A fitted model's guesses for possibly hypothetical materials

[ML-r2SCAN] calcium nitride Ca3N2 in R32 (remark: without LO-TO splitting): top zone-centre optical mode = 458 cm^-1
[ML-r²SCAN with HSE06 band edges] palladium antimonide/gallium nitride (0001) stack (remark: this method failed a lab check): n-SBH = 0.87 eV
[ML-r2SCAN] Zr dissolved in Al at 500 K: Gibbs free energy of grain boundary segregation = -0.45 eV
[ML-r²SCAN+rVV10] thallium calcium sulfide Tl2CaS2 in R-3m, (0001) slab: ionization potential = 4.32 eV
[ML-r²SCAN with HSE06 band edges] erbium bismuthide/zinc selenide (001) stack (remark: this method failed a lab check; 4f levels left out): n-SBH = 0.60 eV
[ML-r2SCAN] eta-carbide Mo3Mn3C: average linear thermal expansion coefficient at 300 K = 8.4 ppm/K
[ML-r2SCAN] intermetallic DySc2Rh3 in C2: E_form = -0.94 eV/atom
[ML-r2SCAN] FeBi2O4Br in P4/mmm: ε(0) = 32.2
[ML-r²SCAN+rVV10] bilayer PdAsS (remark: this method failed a lab check): work of adhesion = 0.458 J/m^2
[ML-r2SCAN] RhSn2/InGaP2(110) stack: interface energy per unit area = 0.79 J/m^2
[ML-r²SCAN+rVV10 with HSE06 band edges] RbTmO2(0001) with a gold(110) overlayer (remark: this method failed a lab check; 4f levels left out): n-SBH = 4.43 eV
[ML-HSE06] magnesium nitride Mg3N2 in P-3m1, (01-11) slab, from the bulk band edges: ionization potential = 3.85 eV